Formula, Space group, Method, Lowest plasmon energy ħω_pl [eV]
SrNiGa₄, Cmcm, ML-r²SCAN, 13.5
Ni₂PtSi, C2/m, ML-r²SCAN, 19.9
AlGa₂GePd₄, P4/mmm, ML-r²SCAN, 16.2
ScRu₄Ga₃, Pmmm, ML-r²SCAN, 18.9
Zr₅Al₃C₂, I4/mmm, ML-r²SCAN, 16.7
Mn₃In₂Ir₃Se, P2₁/c, ML-r²SCAN, 16.3
CuNiGe₄, Cmcm, ML-r²SCAN, 17.5
LaMgGa, P213, ML-r²SCAN, 12.0
V₄NiSiN₂, P6̄m2, ML-r²SCAN, 16.2
YMgBe₁₀, Pmmm, ML-r²SCAN, 16.7
MgGe2Rh3, P4/mmm, ML-r²SCAN, 19.6
Y₉In₃Bi₂, C2/m, ML-r²SCAN, 12.7
RhAs, Fm3̄m, ML-r2SCAN+rVV10, 20.0
LaIrSe, P6̄2m, ML-r²SCAN, 13.9
Au₆GaZn, P4/mmm, ML-r²SCAN, 13.8
Ca₂Nb₂Sn₆Ir₃Pd₂, Cm, ML-r²SCAN, 15.3